Surrogate-model predictions

We ran ML-r²SCAN+rVV10 on a film of Cmcm Fe3Al2Si4(001) on Im-3m Mo(100) and found that its work of separation is 5 J/m².
We ran ML-r²SCAN+rVV10 on a film of Pnma NdRhO3(100) on F-43m AlP(110) and found that its work of separation is 2.4 J/m².